| Compound | Functional | Remark | Electron barrier [eV] |
|---|---|---|---|
| ZnO(101̄0)–RhSn interface | ML-r2SCAN with HSE06 band edges | this method failed a lab check | 0.05 |
| VPd2 on ZnO(000-1) | ML-r2SCAN with HSE06 band edges | this method failed a lab check | 0.22 |